ML-r2SCAN gives Gd3Si2S8I (101) (C2/c, No. 15) a surface energy of 0.39 J/m2.
ML-HSE06 gives Si15H11Ir2NO9 (P-1, No. 2) an estimated band gap of 3.15 eV.
ML-HSE06 gives CuCr2SrBaF11 (C2, No. 5) an estimated band gap of 2.88 eV.
ML-r2SCAN gives Lu4Mg7CuAg6B4Rh10 (P4mm) an estimated band gap of 0.00 eV.